Calculated results with some random noise added

compound	symmetry	system	functional	remark	result
monoclinic HfO2	P21/c	Si on Hf's site next to interstitial Li	approximate HSE06	-	Fermi-level-dependent binding energy at mid-gap 0.88 eV
monoclinic Ga2O3	-	nearest-neighbor pair of a vacancy on the Ga site and a Sn atom occupying a Ga site	approximate HSE06	Sn_Ga–v_Ga can rearrange into a lower defect; v_Ga can rearrange into a lower defect	binding energy with pair and constituents neutral 3.62 eV
diamond cubic Si	Fd-3m	B occupying one Si site and C on the Si sublattice side by side	approximate HSE06	-	binding energy of the neutral pair -0.71 eV
α-Al2O3	-	La on Al's site next to Ti on Al's site	approximate HSE06	-	energy gain upon La_Al(0) + Ti_Al(-1) + e⁻ → La_Al–Ti_Al(-2) -0.03 eV
m-ZrO2	-	Nb atom occupying a Zr site beside Cl substituting for O	approximate HSE06	the host may rearrange around Cl_O(+3)	energy lowering upon pairing, Cl_O(+3) + Nb_Zr(+1) → Cl_O–Nb_Zr(+4) -0.4 eV
bulk hexagonal BN	-	N on B's site next to N on B's site	approximate HSE06	-	binding energy with pair and constituents neutral 0.38 eV
4H-SiC	P63mc	N at a site normally held by C in the first coordination shell of Cl occupying one C site	approximate HSE06	Cl_C–N_C(+4) may not be converged	association energy for Cl_C(+3) + N_C(+1) → Cl_C–N_C(+4) -1.21 eV
wurtzite AlN	-	C replacing a N atom paired with a missing Al atom	approximate HSE06	C_N–v_Al(+5) can rearrange into a lower defect; C_N–v_Al(+5) may not be converged; C_N–v_Al can rearrange into a lower defect; C_N(+4) may not be converged; v_Al can rearrange into a lower defect	energy released by the reaction C_N(+4) + v_Al(+1) → C_N–v_Al(+5) 7.14 eV
HfZrO4	Pc	single Ga atom replacing Hf next to Sr occupying one Hf site, an ordered alloy	approximate HSE06	-	binding energy for Ga_Hf(-1) + Sr_Hf(-2) → Ga_Hf–Sr_Hf(-3) 0.25 eV